Approximate values from a learned model for real and hypothetical materials

crystal	functional	remark	electron barrier [eV]
GaAs(110) [F-43m] with a MoN(11-20) [P6$_3$mc] overlayer	ML-r²SCAN+rVV10 with HSE06 band edges	this method failed a lab check	0.66